# Approximate values from a learned model for real and hypothetical materials (not simulated directly)

Calculations on amorphous lanthanum niobium zirconium hafnium oxide (La0.42Nb0.27Zr0.25Hf0.06O1.925) with ML-r2SCAN (remark: a learned potential made the glass) yield a static relative permittivity of 23.5.
Calculations on a largely disordered Nb3Ti/Al2O3 gate stack with ML-r2SCAN (remark: a learned potential made the glass) yield a work of adhesion Wad for rigid separation of 3.60 J/m².
Calculations on a fluorine substitutional on selenium in Ag1 Se2 Tm1 (space group P2_12_12_1, No. 19) with ML-HSE06 (remark: further charges may be stable; 4f levels left out) yield a transition level ε(−/0) measured from the VBM of 1.76 eV.
Calculations on Co3 Mn1 Mo6 N12 Ta2 (space group P-43m, No. 215) with ML-r2SCAN yield a ΔEf of -0.54 eV per atom.
Calculations on Bi2 Ca1 S4 (space group Cmcm, No. 63) with ML-r2SCAN+rVV10 yield a mh of 0.64 mₑ.
With ML-r2SCAN+U and HSE06, we obtain for Al4 Fe2 O12 Zn3 (space group C2/m, No. 12) an εs of 11.0.
Calculations on a selenium substitutional on germanium in Ge7 Si25 (space group P1, No. 1) with ML-r2SCAN with HSE06 band edges (remark: further charges may be stable) yield a transition level ε(0/+) measured from the VBM of 0.79 eV.
With ML-r2SCAN, we obtain for NiPd2Pt (space group C2/m) a ΔEf of -0.04 eV per atom.
Calculations on an oxygen substitutional on nitrogen in Be2 N2 Sr1 (space group I4/mcm, No. 140) with ML-HSE06 (remark: further charges may be stable) yield a transition level ε(0/+) measured from the VBM of 3.11 eV.
Calculations on amorphous Fe-B-Co-Ta (16 at.% B, 11 at.% Co and 9 at.% Ta, balance Fe) with ML-r2SCAN (remark: a learned potential made the glass; the modulus is about 15% above a fully relaxed glass's) yield a Young's modulus E of 170 GPa.
Calculations on LiSrB3S6 (space group Cc) with ML-r2SCAN yield a K0 of 24.9 GPa.
Calculations on Al2 Fe3 V1 (130) (space group Cmmm, No. 65) with ML-r2SCAN yield a work function Φ of 4.36 eV.
Calculations on B1 Pd1 Ti1 (space group P-3m1, No. 164) with ML-r2SCAN yield a K0 of 191 GPa.
With ML-r2SCAN+rVV10, we obtain for Ta5B6(010)/TiN(100) (remark: this method failed a lab check) a work of separation (WoS) of 3.23 J/m².
Calculations on Cl6 Sn2 Sr1 (space group C2/m, No. 12) with ML-r2SCAN+rVV10 yield a conduction-band effective mass of 0.71 mₑ.
With an ML model of the study of a defect (r2SCAN, against HSE06's band edges, with one trapped carrier's self-interaction removed), we obtain for tin at an interstitial site in Ag1 As1 Cu2 S4 (space group I-42m, No. 121) (remark: further charges may be stable) a defect formation energy at mid-gap under the most favorable growth conditions of 3.38 eV.